Machine-learning estimates, not calculations

With ML-predicted DFT-HSE06, we obtain for the Si–La complex (Si_O–La_Zr) in monoclinic zirconium dioxide in P21/c, monoclinic (remark: shallow levels aren't counted) a trap level E_t − E_v (+/0) of 3.12 eV.

Calculations on the Zr–Fe complex (Zr_Al–Fe_Al) in α-aluminum oxide in R-3c, rhombohedral with estimated DFT-HSE06 yield a pairing energy for Fe_Al^{2-} + Zr_Al^{-} ⇌ (Fe_Al-Zr_Al)^{3-} (positive if bound) of 0.63 eV.